Estimates, from a fitted model

# ML-estimated a-axis lattice constant [Angstrom]; ML-estimated average atomic volume [Å³]; ML-estimated formation enthalpy [eV/atom]; ML-estimated bulk modulus [GPa]; ML-estimated Young's modulus [GPa]
Mn0.14Pb0.67Bi2.068As0.132Te4 (R-3m, #166): 4.343 32.7 -0.22 37 49
Zr-Ba compound ZrBa2 (P63/mmc, #194): 5.306 44.3 0.08 16 21
Y0.75Sc0.25LuV2O8 (I41/amd, #141): 7.20 13.00 -3.15 140 140
Be-Bi compound BeBi7 (P4/mmm, #123): 6.190 30.4 0.04 40 26
calcium iron germanide CaFeGe (P4/nmm, #129): 4.145 19.83 -0.41 69 100
CdSbN2 (Fm-3m): 5.922 14.07 0.32 120 160
Ti-Ga compound Ti0.98Ga0.02 (P63/mmc, #194): 3.021 17.52 -0.05 100 120
CePrSi3Rh (P63/mmc, #194): 6.49 20.3 -0.96 100 150
Si2Se (I4/mmm, #139): 4.062 21.7 -0.27 41 64
CoHf6O13 (R-3): 6.136 11.71 -3.54 200 240
NaY3F10 (P63mc): 7.24 12.58 -4.24 90 110
ZnNb (Pm-3m): 3.153 16.15 -0.16 140 190
KNaYTaO5 (P4/nmm): 6.055 14.80 -3.04 80 110
Gd0.08Ho0.92SiZn (P6/mmm, #191): 4.482 19.59 -0.69 90 150
rubidium zirconium chloride Rb3Zr2Cl9 (P63/mmc, #194): 7.59 29.3 -2.21 15 20
calcium yttrium antimonide Ca1.9Y2.1Sb3 (I-43d, #220): 9.21 28.4 -1.20 56 80